Values estimated by a neural network for possibly hypothetical materials:

Cr2MnPtO8 in P2/m, monoclinic by ML-HSE06 hybrid DFT -> predicted energy gap 0.00 eV
WSSe monolayer (S side down) on a PtTe electrode by ML-r2SCAN+rVV10 -> unrelaxed separation energy per unit area 0.33 J/m^2
CuAlO2 in P63/mmc, hexagonal, Cr on the Cu site (Cr_Cu), in the growth environment that most promotes this defect by ML-r2SCAN with HSE06 band edges (remark: further charges may be stable) -> formation energy (E_F = E_g/2) 3.54 eV
IrIn4S in Imma, orthorhombic, (011) face by ML-RPBE -> RPBE-calculated oxygen adsorption energy ΔE_O* 0.62 eV
ScTiAu24 in P-3m1, trigonal by ML-r2SCAN meta-GGA -> electrical resistivity at 300 K 19.4 μΩ cm
Pt(001) on V2O5(001) (shcherbinaite structure) by ML-r2SCAN+rVV10 with HSE06 band edges -> n-type Schottky barrier height 0.51 eV
a-C83H17 (mass density 2.225 g cm⁻³) by ML-r2SCAN+rVV10 (remark: a learned potential made the glass) -> formation energy relative to the pure elements 0.42 eV/atom
Zn2Al2O5 in R3m, rhombohedral by ML-r2SCAN meta-GGA -> direction-averaged phonon thermal conductivity of the isotopically pure crystal at 300 K from the Boltzmann transport equation with r2SCAN 15.8 W/(m·K)